Estimates, from a fitted model

# ML-estimated shear modulus [GPa]; ML-estimated bulk modulus B [GPa]; ML-estimated enthalpy of formation from the elements [eV/atom]
CaMg(GeO₃)₂ = 62 110 -2.60
SiC1.017As0.0142Sn0.0008 = 184 210 -0.34
CuSi₆W₁₀ = 127 280 -0.18
Cu4PbCo = 41.2 120 0.09
AgZnAlSe3 = 21.7 60 -0.77
Au₂S₃ = 14.3 30 0.00
SiC₁.₀₁₇Ga₀.₀₁₀₅Ho₀.₀₀₄₅ = 177 210 -0.33
NaCaF₃ = 31.9 57 -3.72
Sm₄Gd₂Zr₆O₂₁ = 86 170 -3.81
PdBa₀.₉₃₀₆Sr₀.₀₀₉₄O₂ = 24.7 77 -1.84
FeAg = 42.1 110 0.25
Ta₂PtO₇ = 91 220 -2.31
MgK₂SiS₄ = 13.1 25 -1.44
IBr3 (space group P-1) = 5.4 9 -0.17
Gd2CaAl2O7 = 109 180 -3.64
Ti₂AlC₀.₅₆N₀.₄₄ = 122 150 -0.95
KMgAgF4 = 25.9 59 -2.83
antiperovskite La₃AlC = 33.9 57 -0.38
Ba₀.₄₂Ni₄Sb₂.₇Sn₉.₃ = 40.7 90 -0.26
Ba₀.₉₂Ni₄As₇.₄Sn₄.₆ = 46.1 90 -0.35
Ba₄Sb₂S = 18.3 32 -1.47
BrCl = 4.62 7.5 -0.12
Ti₃GaH₄C₄N₅ = 26.6 46 -0.51
CaPrRu = 19.0 49 -0.19